Values estimated by a neural network for known or invented materials (not simulated directly).

crystal	method	interfacial separation [angstrom]
platinum(111) on top of lithium gallate (010) (β-NaFeO2 type)	ML-r²SCAN+rVV10	2.07
Ru(0001) on Mo2C(101) (ζ-Fe2N structure)	ML-r²SCAN+rVV10	1.76
TiAl(101) on HfC(001) (rock salt structure)	ML-r²SCAN+rVV10	1.92
palladium(111) on top of titanium monosilicide (001) (FeB type)	ML-r²SCAN+rVV10	1.59
nickel monoaluminide (110) on top of Zr-ended strontium zirconate (010) (orthorhombic perovskite type)	ML-r²SCAN+rVV10	2.16
hafnium(0001) on top of hafnium germanate (001) (scheelite type)	ML-r²SCAN+rVV10	1.17
niobium(110) on top of magnesium fluoride (110) (rutile type)	ML-r²SCAN+rVV10	2.14
ruthenium(0001) on top of bismuth oxide (−101) (bismite type)	ML-r²SCAN+rVV10	1.94
Os(0001) on ZnAl2O4(001) (spinel structure)	ML-r²SCAN+rVV10	2.20
nickel monoaluminide (110) on top of barium oxide (110) (rock salt type)	ML-r²SCAN+rVV10	2.30
antimony(0001) on top of potassium bromide (110) (rock salt type)	ML-r²SCAN+rVV10	3.37
CuAu(101) on top of lithium tantalate (10−10) (lithium niobate type)	ML-r²SCAN+rVV10	1.93
cadmium(0001) on top of tantalum disilicide (10−11) (C40 type)	ML-r²SCAN+rVV10	1.85
ruthenium aluminide (110) on top of BaO-ended barium titanate (001) (cubic perovskite type)	ML-r²SCAN+rVV10	2.85
copper(111) on top of dinickel silicide (100) (Co2Si type)	ML-r²SCAN+rVV10	1.66
Ir(001) on Nb2O5(111) (B-type pentoxide structure)	ML-r²SCAN+rVV10	1.69
cadmium(0001) on top of germanium dioxide (100) (rutile structure)	ML-r²SCAN+rVV10	2.73
K(110) on YF3(111) (β-YF3 structure)	ML-r²SCAN+rVV10	1.67
platinum(111) on top of Ti-ended titanium tin carbide (0001) (211 MAX type)	ML-r²SCAN+rVV10	2.18
Os(0001) on MgF2(110) (rutile structure)	ML-r²SCAN+rVV10	2.23
Ir(111) on AlF3(11−20) (rhombohedral trifluoride structure)	ML-r²SCAN+rVV10	2.69
Cu(001) on Li2SiO3(100) (lithium metasilicate structure)	ML-r²SCAN+rVV10	2.25
Cr(110) on RhSi(110) (FeSi structure)	ML-r²SCAN+rVV10	1.79
vanadium(110) on top of yttrium oxyfluoride (0001) (rhombohedral oxyfluoride type)	ML-r²SCAN+rVV10	1.94
nickel(001) on top of K-ended potassium magnesium fluoride (001) (cubic perovskite type)	ML-r²SCAN+rVV10	2.98
zirconium(0001) on top of titanium dioxide (110) (rutile structure)	ML-r²SCAN+rVV10	1.11
cobalt(0001) on top of nickel disilicide (111) (fluorite type)	ML-r²SCAN+rVV10	1.82
tungsten(110) on top of lanthanum phosphate (010) (monazite type)	ML-r²SCAN+rVV10	2.05
antimony(0001) on top of molybdenum diboride (01−12) (rhombohedral molybdenum diboride type)	ML-r²SCAN+rVV10	1.90
gallium(010) on top of cadmium fluoride (111) (fluorite type)	ML-r²SCAN+rVV10	1.77
rhodium(111) on top of Si-ended ruthenium monosilicide (111) (caesium chloride type)	ML-r²SCAN+rVV10	1.74
palladium(111) on top of potassium bromide (110) (rock salt type)	ML-r²SCAN+rVV10	2.63